LaZnAuP₂ [P4/nmm] by ML-r2SCAN → formation energy -0.79 eV per atom
Tm3Zr3Bi8Pd4Rh5 [P4mm] by ML-r2SCAN → plasma frequency 2.71 eV
monolayer BiOI on Ga(010) by ML-r2SCAN+rVV10 with HSE06 band edges (remark: this method failed a lab check) → electron barrier -0.36 eV
Na2CrMoO6 [P21/c] by ML-r2SCAN+U → predicted band gap 0.36 eV
Zr₇VC₈ [P4₃32] by ML-r2SCAN → predicted band gap 0.00 eV
TlCuBiPdRh5S11 [P212121], Zn on Cu's site by ML-r2SCAN with HSE06 band edges (remark: further charges may be stable) → transition level above valence band (+1/0) 1.11 eV
Fe on Cd2SeTe(001) by ML-r2SCAN → interface energy 3.10 J/m²
Sn₂(PO₄)Br [P1̄] by ML-r2SCAN+rVV10 → shear modulus 14.2 GPa
AgGe₂AsS₄ [I4̄2m], S interstitial, in the growth that favours it most by ML-r2SCAN with HSE06 band edges (remark: further charges may be stable) → formation energy with Fermi level in mid gap 0.96 eV
Bi₈CuSi₇O₂₈ [P1] by ML-r2SCAN → static dielectric constant 21.3
GeW₁₈S₃₅(0001) surface [P3m1] by ML-r2SCAN → surface energy 0.05 J/m²
amorphous Te81Ta19 oxide by ML-r2SCAN with HSE06's shift (remark: a learned potential made the glass; this method failed a lab check) → predicted Tauc gap 3.63 eV
CoPd2In4 [I4/mmm] by ML-r2SCAN → plasma frequency 4.75 eV
amorphous Sn₁₄Ge₃₅Se₅₁ (at.%) by ML-r2SCAN+rVV10 (remark: a learned potential made the glass) → Young's modulus 28.3 GPa
Ru2Si3 [P63/mmc] by ML-r2SCAN → shear modulus 80 GPa
LaSi₁₅SbIrRh₁₂(110) surface [F4̄3m] by ML-RPBE → adsorption energy of H by RPBE -0.32 eV
CeNb₂C₃ [P6̄2m] by ML-r2SCAN, quasi-harmonic to first order → mean linear thermal expansion at 300 K by r2SCAN 6.5 10⁻⁶/K
amorphous (Ga₂O₃)₀.₁₉(In₂O₃)₀.₁₇(SnO₂)₀.₃₄(ZnO)₀.₂₉₉ by ML-r2SCAN (remark: a learned potential made the glass) → static dielectric constant 14.2
Ca₅Mg₁₀Te₁₀PdS₅(010) surface [Pmn2₁] by ML-r2SCAN → surface energy 0.46 J/m²
U₃TaSb₅ [P6₃/mcm], pair of U_Ta and Ta_U antisite defects, charge: 0 by ML-r2SCAN+rVV10 → energy to exchange two nearby atoms 2.07 eV
amorphous Ta81Mo19 oxide by ML-r2SCAN with HSE06's shift (remark: a learned potential made the glass; this method failed a lab check) → predicted Tauc gap 4.21 eV
BaAuZn₁₁ [C2/m] by ML-r2SCAN → formation energy -0.14 eV per atom
CrFe₂CuGe₂S₈ [P1̄], pair of Cu_S and S_Cu antisite defects, charge: 0 by ML-r2SCAN+rVV10 → energy to exchange two nearby atoms 2.73 eV
ordered MnGa₂CoSb₀.₅As₃.₅ [P4mm] by ML-r2SCAN → shear modulus 44.1 GPa